Estimated by a model fitted to DFT

Task: estimate the ML-predicted HSE06 result for a nearest-neighbor pair of N substituting for Si and Mg substituting for Si in 4H-SiC in P63mc.
Answer: binding energy of the -1 complex 1.65 eV

Q: What does surrogate r2SCAN give for Br in interstitial configuration in the +1 charge state in cubic BN?
A: The energy barrier for diffusion (excluding formation) is 2.82 eV.

Q: What does ML-estimated r2SCAN give for the -1 state of As_O + V_O complex in MgO (rock-salt)?
A: The migration barrier is 4.88 eV.

Q: What does ML-estimated r2SCAN give for interstitial Co atoms carrying total charge +2 in β-Ga2O3?
A: The migration enthalpy is 0.32 eV.

Q: What does ML-HSE06 give for the N_i defect adjacent to Y substituting for Ga in wurtzite GaN?
A: The binding energy (positive if they attract) (Y_Ga(0) + N_i(+2) → Y_Ga–N_i(+2)) is 0.17 eV.

Q: What does ML-HSE06 give for Si substituting for O beside O at a Hf site in zircon-type HfSiO4 (remark: shallow levels aren't counted)?
A: The thermodynamic +6/+4 level above the valence band is 1.22 eV.

Task: estimate the estimated HSE06 result for the Zn_Si-Zr_Si pair in silicon.
Answer: binding energy of the neutral pair 0.85 eV

Task: estimate the ML-predicted HSE06 result for the Re_Zr substitutional defect next to the F interstitial in Hf0.5Zr0.5O2 in hafnia's polar orthorhombic form, with Hf and Zr in alternate (001) planes.
Answer: binding energy (positive if they attract) (Re_Zr(0) + F_i(-1) → Re_Zr–F_i(-1)) 0.11 eV

Q: What does ML-estimated HSE06 give for the Al_W-H_i complex in bulk 2H-WSe2 (remark: shallow levels aren't counted)?
A: The 0/-1 level relative to the VBM is 0.16 eV.

Task: estimate the ML-estimated r2SCAN result for mobile interstitial Ge in the +4 charge state in β-Si3N4.
Answer: migration enthalpy 0.47 eV

Task: estimate the ML-estimated HSE06 result for Hf on In's site next to W on In's site in bixbyite In2O3 in Ia-3 (remark: shallow levels aren't counted).
Answer: E(+4/+3) − E_VBM 2.22 eV

Q: What does surrogate r2SCAN give for Be migration by the interstitial mechanism in ZnS in F-43m (zinc-blende, charge 0)?
A: The diffusion barrier is 0.86 eV.